These calculated values have been blurred a little, so none is exact

4H-SiC, (Mg<sub>Si</sub>–S<sub>C</sub>) defect complex by approximate HSE06 hybrid DFT (remark: at or just beyond a band edge in HSE06) -> trap level E<sub>t</sub> − E<sub>v</sub> (+2/+1) 0.1 eV